ML estimates for possibly hypothetical materials:

1. Ba2Ag2NP in P-6m2: ML-r2SCAN meta-GGA elastic constant C$_{44}$ 33.1 GPa
2. Tl3Cd2Cl7 in I4/mmm: ML-r2SCAN meta-GGA r2SCAN gap without SOC 3.57 eV